crystal & symmetry & case & functional & remark & result \\
\hline
Be2ZnN2 & P63/mmc & - & ML-evGW0 & - & estimated band-gap energy 3.39 eV \\
BaSr3Mn8As6N2 & I4/mmm & interchange of one Mn atom and one Sr atom, charge: 0 & ML-r2SCAN & - & formation energy of a pair of neighbouring anti-site defects 3.20 eV \\
HgZnF4(100) slab & C2/c & - & ML-r2SCAN & - & γ_surf 0.46 J/m2 \\
fluorite ThO2(111)/tetragonal InPS4(100) junction & - & - & ML-r2SCAN+rVV10 with HSE06 band edges & - & valence band discontinuity ΔE_v (positive if higher in ThO2) 0.04 eV \\
ZrRh(001) slab & Cmcm & - & ML-r2SCAN & - & workfunction 3.94 eV \\
YNiHf2N4 & Cmcm & neutral N vacancy defect (Vac_N), N-rich & ML-r2SCAN & - & formation enthalpy 2.23 eV \\
Be5S4Se & I-4m2 & temperature: 300 & ML-r2SCAN+rVV10 & - & isotope-pure κ_ph at T = 300 K, averaged over directions (BTE, r2SCAN) 83 W/m·K \\
TiWRe(010) slab & Cmcm & - & ML-r2SCAN & - & workfunction 4.76 eV \\
TaGa8Si2Rh & Pnma & - & ML-r2SCAN & - & estimated band-gap energy 0.00 eV \\
CeOsPC & P4/nmm & - & ML-r2SCAN & - & shear modulus of elasticity 94 GPa \\
Ba3Pd2Ag & Cmmm & - & ML-r2SCAN & - & estimated band-gap energy 0.00 eV \\
a-Hf15.2Ge12.5Si11.3O27.5N33.6 & - & - & ML-r2SCAN+rVV10 & a learned potential made the glass & Young's modulus E 141 GPa \\
SrMn2Br6 & Cmcm & - & ML-r2SCAN+U+rVV10 & - & electron effective mass 2.01 m_e \\
cubic BeS(110) grown on tetragonal HfSiS(001) & - & - & ML-r2SCAN+rVV10 & this method failed a lab check & interface separation energy 0.27 J/m2 \\
amorphous germanium-tellurium-selenium (16 at.% Ge, 27 at.% Te and 57 at.% Se) & - & - & ML-r2SCAN+rVV10 & a learned potential made the glass & formation energy -0.05 eV per atom \\
amorphous Si0.6Lu0.4O1.8 on GaN & - & - & ML-r2SCAN with hybrid band edges & a learned potential made the glass; this method failed a lab check & conduction-edge offset (Si0.6Lu0.4O1.8 minus GaN) 3.05 eV \\
amorphous Si52Y33Sr15 oxynitride with 35% N & - & - & ML-r2SCAN & a learned potential made the glass & formation energy -2.61 eV per atom \\
a-SiO2/a-HfO2 interface with Sr–Pb oxide interlayer (cation ratio 75:25) & - & - & ML-r2SCAN & a learned potential made the glass; this method failed a lab check; the HfO2 is largely crystalline & threshold voltage shift ΔV_th -1.155 V \\
Al2SbO4 & Cc & - & ML-r2SCAN & - & estimated band-gap energy 0.45 eV \\
BaMg2F6 & P42/mnm & - & ML-r2SCAN & - & static relative permittivity 7.3 \\
Rb3K3MgCl8 & R-3m & - & ML-HSE06 & - & estimated band-gap energy 6.16 eV \\
LiBTe2 & I-42d & - & ML-HSE06 & without LO-TO splitting & highest optical phonon frequency at Γ 560 cm^-1 \\
LaPt2Sn & P63/mmc & neutral Sn vacancy defect (Vac_Sn), Sn-rich & ML-r2SCAN & - & formation enthalpy 2.57 eV \\
Sr5Hf5Sn6Ge9O45 & I-4 & - & ML-r2SCANh & - & static relative permittivity 13.3 \\